Machine-learning estimates, not calculations

ML-predicted r2SCAN+rVV10 predicts that a tetragonal Y2BiO2(103)/cubic MgAu(110) junction has a work of separation of 1.2 J/m².
ML-predicted r2SCAN+rVV10 gives a trigonal TiSe2(0001)/hexagonal Pd2Ge(10-10) junction a work of separation of 1 J/m².
ML-predicted r2SCAN+rVV10 predicts that Pm-3m AuZn(100) on Pnma NiSi(011) has a work of separation of 2.6 J/m².
ML-predicted r2SCAN+rVV10 gives a tetragonal Hf3Ge(110)/cubic LuS(100) junction a work of separation of 2.7 J/m².
ML-predicted r2SCAN+rVV10 predicts that Tl(0001) on top of WSi-terminated W5Si3(110) (remark: this method has passed no lab check, and failed one on pairs that react) has a work of separation of 1.9 J/m².
ML-predicted r2SCAN+rVV10 predicts that an orthorhombic PtSi(100)/hexagonal Mo2GaC(0001) junction has a work of separation of 4.3 J/m².
ML-predicted r2SCAN+rVV10 predicts that a cubic Ca4Al6O13(100)/tetragonal SnO(001) junction has a work of separation of 0.3 J/m².
ML-predicted r2SCAN+rVV10 gives an orthorhombic FeAl3Si2(001)/tetragonal ZnAl2Te4(100) junction (remark: this method failed a lab check: work of separation) a work of separation of 1.1 J/m².
ML-predicted r2SCAN+rVV10 predicts that a tetragonal ZrO2(100)/cubic TiPtGe(110) junction has a work of separation of 2.1 J/m².
ML-predicted r2SCAN+rVV10 predicts that a tetragonal NbIr(100)/cubic LaBi(100) junction has a work of separation of 2.6 J/m².
ML-predicted r2SCAN+rVV10 predicts that an orthorhombic ZrSi2(010)/cubic Na(100) junction has a work of separation of 1.2 J/m².
ML-predicted r2SCAN+rVV10 predicts that a cubic ZnTe(100)/cubic MgSe(100) junction has a work of separation of 0.4 J/m².
ML-predicted r2SCAN+rVV10 gives a cubic CoAl(100)/trigonal Ta2N(0001) junction a work of separation of 6.3 J/m².
ML-predicted r2SCAN+rVV10 gives R-3m NaScO2(0001) on R-3c IrF3(01-12) a work of separation of 0.9 J/m².
ML-predicted r2SCAN+rVV10 predicts that a tetragonal Ta4N5(001)/hexagonal Be(10-10) junction has a work of separation of 3.1 J/m².
ML-predicted r2SCAN+rVV10 gives a tetragonal Hf5Te4(110)/hexagonal CdS(10-10) junction (remark: this method failed a lab check: work of separation) a work of separation of 0.7 J/m².